Estimated by a model fitted to DFT

Q: What does estimated hybrid DFT (HSE06) give for Ti on Ga's site next to Ti on Ga's site in beta-Ga2O3 [C2/m] (remark: shallow levels aren't counted)?
A: The charge-state transition level (+2/+1) referenced to the VBM is 3.11 eV.

Task: estimate the ML-hybrid DFT (HSE06) result for the Ga$_{\mathrm{Ge}}$–Be$_{\mathrm{i}}$ center in diamond-cubic germanium [Fd$\bar{3}$m, no. 227] (remark: shallow levels aren't counted).
Answer: charge-state transition level (+1/−1) referenced to the VBM 0.7 eV

Q: What does ML-hybrid DFT (HSE06) give for the Vac$_{\mathrm{As}}$–Ni$_{\mathrm{i}}$ center in zinc-blende aluminum arsenide [F$\bar{4}$3m, no. 216] (remark: shallow levels aren't counted)?
A: The charge-state transition level (+1/0) referenced to the VBM is 1.16 eV.

Task: estimate the ML-hybrid DFT (HSE06) result for the I$_{\mathrm{O}}$–Vac$_{\mathrm{Hf}}$ center in ferroelectric orthorhombic hafnium dioxide (remark: shallow levels aren't counted).
Answer: charge-state transition level (+3/+1) referenced to the VBM 1.46 eV

Task: estimate the ML-predicted hybrid DFT (HSE06) result for B on Si's site next to Ti on Zr's site in ZrSiO4 [I41/amd] (remark: shallow levels aren't counted).
Answer: charge-state transition level (−2/−3) referenced to the VBM 6.35 eV

Q: What does ML-hybrid DFT (HSE06) give for the Y$_{\mathrm{Zr}}$–Li$_{\mathrm{i}}$ center in baddeleyite (zirconium oxide) (remark: shallow levels aren't counted)?
A: The charge-state transition level (+1/0) referenced to the VBM is 0.34 eV.

Task: estimate the estimated hybrid DFT (HSE06) result for the Ag$_{\mathrm{Zn}}$–Ni$_{\mathrm{i}}$ center in wurtzite zinc(II) oxide (remark: shallow levels aren't counted).
Answer: charge-state transition level (+1/0) referenced to the VBM 1.41 eV

Q: What does ML-hybrid DFT (HSE06) give for the W$_{\mathrm{Ca}}$–Vac$_{\mathrm{F}}$ center in CaF$_2$ (calcium fluoride) [Fm$\bar{3}$m, no. 225] (remark: shallow levels aren't counted)?
A: The charge-state transition level (−2/−3) referenced to the VBM is 9.31 eV.

Task: estimate the surrogate hybrid DFT (HSE06) result for the Nb$_{\mathrm{Mo}}$–Cr$_{\mathrm{i}}$ center in 2H-molybdenum(IV) sulfide [P6$_3$/mmc, no. 194] (remark: shallow levels aren't counted).
Answer: charge-state transition level (+1/0) referenced to the VBM 1.19 eV

Task: estimate the ML-estimated hybrid DFT (HSE06) result for the I$_{\mathrm{Se}}$–Cl$_{\mathrm{i}}$ center in 2H-tungsten diselenide (remark: shallow levels aren't counted).
Answer: charge-state transition level (+2/+1) referenced to the VBM 0.64 eV

Task: estimate the ML-hybrid DFT (HSE06) result for Sb on Si's site next to interstitial Na in diamond cubic Si [Fd-3m] (remark: shallow levels aren't counted).
Answer: charge-state transition level (+2/0) referenced to the VBM 0.98 eV

Q: What does ML-estimated hybrid DFT (HSE06) give for Si on O's site next to interstitial N in cubic Y2O3 [Ia-3] (remark: shallow levels aren't counted)?
A: The charge-state transition level (+3/+1) referenced to the VBM is 2.95 eV.

Task: estimate the ML-hybrid DFT (HSE06) result for the Mn$_{\mathrm{Si}}$–Co$_{\mathrm{i}}$ center in Si$_2$N$_2$O (disilicon dinitride oxide) [Cmc2$_1$, no. 36] (remark: shallow levels aren't counted).
Answer: acceptor ionization energy (0/−1) 3.57 eV

Q: What does ML-hybrid DFT (HSE06) give for Br on O's site next to Ga on Al's site in α-Al2O3 [R-3c] (remark: shallow levels aren't counted)?
A: The charge-state transition level (+1/−1) referenced to the VBM is 6.64 eV.

Q: What does ML-hybrid DFT (HSE06) give for the B$_{\mathrm{C}}$–Fe$_{\mathrm{C}}$ center in cubic diamond (carbon) (remark: shallow levels aren't counted)?
A: The charge-state transition level (+1/0) referenced to the VBM is 1.69 eV.

Q: What does ML-estimated hybrid DFT (HSE06) give for the I$_{\mathrm{N}}$–P$_{\mathrm{Ga}}$ center in hexagonal gallium(III) nitride (remark: shallow levels aren't counted)?
A: The charge-state transition level (+2/0) referenced to the VBM is 2.89 eV.

Task: estimate the surrogate hybrid DFT (HSE06) result for the Cl$_{\mathrm{P}}$–W$_{\mathrm{Ga}}$ center in zinc-blende gallium(III) phosphide [F$\bar{4}$3m, no. 216] (remark: shallow levels aren't counted).
Answer: charge-state transition level (+2/+1) referenced to the VBM 0.77 eV

Task: estimate the ML-estimated hybrid DFT (HSE06) result for the Cd$_{\mathrm{La}}$–Ta$_{\mathrm{La}}$ center in rhombohedral lanthanum aluminum oxide (remark: shallow levels aren't counted).
Answer: charge-state transition level (+3/+2) referenced to the VBM 0.14 eV

Task: estimate the ML-hybrid DFT (HSE06) result for the Ge$_{\mathrm{Zn}}$–W$_{\mathrm{Zn}}$ center in zinc-blende ZnS (remark: shallow levels aren't counted).
Answer: charge-state transition level (+1/0) referenced to the VBM 2 eV

Q: What does ML-predicted hybrid DFT (HSE06) give for the Mn$_{\mathrm{Si}}$–P$_{\mathrm{Si}}$ center in HfSiO$_4$ (hafnium orthosilicate) [I4$_1$/amd, no. 141] (remark: shallow levels aren't counted)?
A: The charge-state transition level (−3/−4) referenced to the VBM is 6.88 eV.

Q: What does surrogate hybrid DFT (HSE06) give for the F$_{\mathrm{O}}$–Li$_{\mathrm{La}}$ center in hexagonal lanthanum(III) oxide [P$\bar{3}$m1, no. 164] (remark: shallow levels aren't counted)?
A: The charge-state transition level (+1/−1) referenced to the VBM is 1.18 eV.

Q: What does surrogate hybrid DFT (HSE06) give for the B$_{\mathrm{Al}}$–Nb$_{\mathrm{Al}}$ center in w-aluminum nitride (remark: shallow levels aren't counted)?
A: The acceptor ionization energy (0/−1) is 5.16 eV.

Task: estimate the ML-hybrid DFT (HSE06) result for the C$_{\mathrm{B}}$–Cu$_{\mathrm{i}}$ center in hexagonal boron nitride (remark: shallow levels aren't counted).
Answer: charge-state transition level (+1/0) referenced to the VBM 2.83 eV

Task: estimate the ML-predicted hybrid DFT (HSE06) result for the P$_{\mathrm{N}}$–Sb$_{\mathrm{Si}}$ center in beta-silicon nitride (remark: shallow levels aren't counted).
Answer: charge-state transition level (+1/−1) referenced to the VBM 3.29 eV

Task: estimate the estimated hybrid DFT (HSE06) result for the Be$_{\mathrm{Si}}$–Pd$_{\mathrm{C}}$ center in 4H-silicon carbide (remark: shallow levels aren't counted).
Answer: charge-state transition level (+3/+2) referenced to the VBM 0.07 eV

Task: estimate the surrogate hybrid DFT (HSE06) result for the Se$_{\mathrm{O}}$–W$_{\mathrm{Hf}}$ center in HfZrO$_4$ (HZO) [Pc, no. 7] (atomically ordered alloy) (remark: shallow levels aren't counted).
Answer: acceptor ionization energy (0/−1) 4.54 eV

Task: estimate the ML-hybrid DFT (HSE06) result for the Cl$_{\mathrm{O}}$–Fe$_{\mathrm{Ti}}$ center in antiferrodistortive strontium titanium oxide (remark: shallow levels aren't counted).
Answer: charge-state transition level (+2/+1) referenced to the VBM 0.73 eV

Q: What does estimated hybrid DFT (HSE06) give for the Vac$_{\mathrm{W}}$–Co$_{\mathrm{i}}$ center in 2H-tungsten disulphide (remark: shallow levels aren't counted)?
A: The charge-state transition level (−1/−2) referenced to the VBM is 0.96 eV.

Task: estimate the surrogate hybrid DFT (HSE06) result for the Sr$_{\mathrm{Si}}$–Na$_{\mathrm{i}}$ center in α-quartz silicon dioxide [P3$_2$21, no. 154] (remark: shallow levels aren't counted).
Answer: charge-state transition level (+2/+1) referenced to the VBM 0.38 eV

Q: What does ML-hybrid DFT (HSE06) give for As on Te's site next to Fe on Cd's site in zinc-blende CdTe [F-43m] (remark: shallow levels aren't counted)?
A: The charge-state transition level (+1/0) referenced to the VBM is 0.24 eV.

Q: What does estimated hybrid DFT (HSE06) give for the B$_{\mathrm{Ge}}$–Ni$_{\mathrm{i}}$ center in zinc-blende SiGe (atomically ordered alloy) (remark: shallow levels aren't counted)?
A: The charge-state transition level (+1/0) referenced to the VBM is 0.02 eV.

Q: What does estimated hybrid DFT (HSE06) give for the Si$_{\mathrm{O}}$–Te$_{\mathrm{O}}$ center in ceria (cerium(IV) oxide) [Fm$\bar{3}$m, no. 225] (remark: shallow levels aren't counted)?
A: The charge-state transition level (+4/+2) referenced to the VBM is 2.09 eV.